Formula; Space group; Case; Method; Result
C14H12N2O2; Pc; -; ML-r2SCAN; lattice vibrational free energy at 100 K 207.0 meV/atom
silver plumbite; C2/c, #15; -; ML-HSE06; mass per unit volume 8.33 g/cm^3
Ba2GeSe3F2; P-3m1; -; ML-r2SCAN shifted to the HSE06 gap; direct absorption coefficient at 589 nm 0.2 per μm
AlCaF7Zn; P2/c, #13; 300 K; ML-r2SCAN+U; heat-capacity-weighted anharmonic phonon linewidth as a percentage of frequency 3.89